Machine-learning estimates, not calculations

[ML-predicted r2SCAN+rVV10] tetragonal Ta5Ge3(101)/ferroelectric orthorhombic HfO2(210) interface (remark: this method failed a lab check: work of separation): W_sep = 2.05 J/m2
[ML-predicted r2SCAN+rVV10] I4/mcm Ta5Ge3(101) on R-3m PdCoO2(0001): W_sep = 5.12 J/m2
[ML-predicted r2SCAN+rVV10] hexagonal Dy(0001)/MgCu2-type HfMo2(110) interface: W_sep = 3.58 J/m2
[ML-predicted r2SCAN+rVV10] Fd-3m LaNi2(100) on P4132 Ta3Al2C(100): W_sep = 3.76 J/m2
[ML-predicted r2SCAN+rVV10] cubic RhSi(100)/SiO2(100) (I-42d) interface (remark: this method failed a lab check: work of separation): W_sep = 1.98 J/m2
[ML-predicted r2SCAN+rVV10] orthorhombic Bi2SiO5(100)/ilmenite-type CaSnO3(10-14) interface: W_sep = 1.55 J/m2
[ML-predicted r2SCAN+rVV10] trigonal La2O2S(0001)/orthorhombic GeF2(101) interface: W_sep = 0.62 J/m2
[ML-predicted r2SCAN+rVV10] sulvanite-type Cu3VSe4(100)/cubic CuCl(100) interface: W_sep = 0.82 J/m2
[ML-predicted r2SCAN+rVV10] cubic GaSb(110)/tetragonal LaOBr(001) interface: W_sep = 0.21 J/m2
[ML-predicted r2SCAN+rVV10] Pm-3m LaCd(100) on Pnma TiB(001): W_sep = 2.67 J/m2
[ML-predicted r2SCAN+rVV10] R-3m B6O(0001) on Fdd2 PtF4(010): W_sep = 4.23 J/m2
[ML-predicted r2SCAN+rVV10] I41/amd Sn(100) on I4/mmm Gd2BiO2(001): W_sep = 1.78 J/m2
[ML-predicted r2SCAN+rVV10] R-3m Ti8C5(0001) on Pnma IrSi(010): W_sep = 4.96 J/m2
[ML-predicted r2SCAN+rVV10] pyrite-type PdAs2(111)/α-Li2O(111) interface (remark: this method failed a lab check: work of separation): W_sep = 0.75 J/m2
[ML-predicted r2SCAN+rVV10] tetragonal BiOBr(001)/orthorhombic CaZrO3(001) interface: W_sep = 0.38 J/m2
[ML-predicted r2SCAN+rVV10] tetragonal Fe2B(001)/cubic Laves phase LuIr2(100) interface: W_sep = 4.57 J/m2
[ML-predicted r2SCAN+rVV10] face-centered cubic Au(100)/cubic K2PdCl6(100) interface (remark: this method failed a lab check: work of separation): W_sep = 0.45 J/m2
[ML-predicted r2SCAN+rVV10] P63/mmc Tm(0001) on I41/a ZrGeO4(112) (remark: this method failed a lab check: work of separation): W_sep = 3.71 J/m2
[ML-predicted r2SCAN+rVV10] cubic ZrRh3(100)/cubic LaMg(110) interface: W_sep = 3.8 J/m2
[ML-predicted r2SCAN+rVV10] P4/mmm TiAl(001) on I4/mcm CuAl2(211): W_sep = 4.21 J/m2
[ML-predicted r2SCAN+rVV10] Fm-3m CoSi2(111) on Pm-3m CuAu3(111): W_sep = 2.45 J/m2
[ML-predicted r2SCAN+rVV10] Fm-3m Pb(111) on Pm-3m SrTiO3(100) (remark: this method failed a lab check: work of separation): W_sep = 0.59 J/m2
[ML-predicted r2SCAN+rVV10] half-Heusler HoNiSb(110)/cubic Li2Te(110) interface: W_sep = 1.19 J/m2
[ML-predicted r2SCAN+rVV10] tetragonal NbP(001)/orthorhombic SrCO3(101) interface (remark: this method failed a lab check: work of separation): W_sep = 0.89 J/m2